Surrogate-model predictions

| compound | symmetry | system | theory | remark | result |
|---|---|---|---|---|---|
| 4H-SiC | P63mc, no. 186 | complex formed by a Sn-for-C substitution and a Cu interstitial defect | estimated HSE | shallow levels aren't counted | transition level (+/-) below E_c 0.46 eV |
| corundum Al2O3 | - | Mn_i migration, charge state +2 | ML-r²SCAN | - | migration barrier 3.21 eV |
| alpha-quartz GeO2 | P3121 | Nb on Ge's site next to interstitial Cr | estimated HSE | - | binding energy E_b (energy released on pairing) for Nb_Ge^{+} + Cr_i^{0} -> (Nb_Ge-Cr_i)^{+} 0.7 eV |
| monoclinic ZrO2 | P21/c, no. 14 | complex formed by a C-for-Zr substitution and a Sr-for-Zr substitution | ML-predicted HSE | shallow levels aren't counted | transition level (4-/6-) above E_v 5.21 eV |